Estimates, from a fitted model

ML-estimated mean atomic volume [Å³]:
CdZn$_{1.92}$Hg$_{0.08}$P$_{2}$ 19.2
CuK$_{6}$S$_{7}$Se 28
Cs3Bi1.26Sb0.74Cl9 33
B$_{2}$I$_{9}$Rb$_{3}$ 41
CaO$_{10}$P$_{6}$ 15.2
Cs$_{2}$F$_{3}$KO$_{12}$S$_{3}$ 17.8
BaCr$_{2}$O$_{8}$Rb$_{2}$ 16.7
Br$_{3}$K$_{2}$N$_{3}$O$_{5}$Re (P-1) 21